{"formula": "Sn6PAs3S2", "sg": "Imm2", "xc": "ML-r2SCAN+rVV10", "modulus of elasticity in shear [GPa]": 31.2}
{"formula": "Cu3CrSe4", "sg": "P-43m", "xc": "ML-DFT-HSE06", "estimated band gap [eV]": 0.00}
{"formula": "Nb6CoBa8O24", "sg": "P-3m1", "xc": "ML-DFT-r2SCAN", "electronic dielectric permittivity ε_el (r2SCAN meta-GGA)": 4.93}
{"formula": "SbIO5", "sg": "C2/c", "case": "(11-1) surface plane", "xc": "ML-DFT-r2SCAN", "surface formation energy [J/m2]": 0.40}
{"formula": "amorphous Si49Al21Ti18Ca12 oxynitride with 18% N", "xc": "ML-r2SCAN+rVV10", "remark": "a learned potential made the glass", "mass per unit volume [g/cm3]": 2.91}
{"formula": "amorphous Ge46S26Te28", "xc": "ML-DFT-r2SCAN", "remark": "a learned potential made the glass", "static dielectric constant": 23.5}
{"formula": "4H-SiC(0001)–ZrCr2 interface", "xc": "ML-r2SCAN with HSE06 band edges", "remark": "this method failed a lab check", "n-type barrier height [eV]": 1.11}
{"formula": "Ir2Pd3", "sg": "I4/mmm", "case": "(001) surface plane", "xc": "ML-DFT-r2SCAN", "work function [eV]": 4.81}
{"formula": "Fr2RbGaF6", "sg": "Fm-3m", "xc": "ML-r2SCAN+U", "conduction-band effective mass [m_0]": 0.41}
{"formula": "a-ZnO-In2O3-Ga2O3 (molar ratio 75:17.5:7.5)", "xc": "ML-r2SCAN+rVV10", "remark": "a learned potential made the glass", "mass per unit volume [g/cm3]": 5.97}
{"formula": "Ra3SiO", "sg": "R-3", "xc": "ML-DFT-HSE06", "estimated band gap [eV]": 0.23}
{"formula": "amorphous Ge61Se29S10", "xc": "ML-DFT-HSE06", "remark": "a learned potential made the glass", "estimated gap without tail states [eV]": 1.62}
{"formula": "amorphous Sb5Si4S91", "xc": "an ML model of a learned potential", "density (d) [g/cm3]": 2.16}
{"formula": "1L MoS2/VS2", "xc": "ML-r2SCAN+rVV10", "unrelaxed separation energy per unit area [J/m2]": 0.33}
{"formula": "SnBeAg2S4", "sg": "I-4", "case": "substitutional N on the S site", "xc": "ML-DD-RSH-CAM", "remark": "further charges may be stable", "(0/−1) acceptor level above the valence band [eV]": 0.97}
{"formula": "C8H13NO2", "sg": "P21", "case": "(001) surface plane, from the bulk band edges", "xc": "ML-DFT-r2SCAN", "E_vac − E_VBM [eV]": 5.61}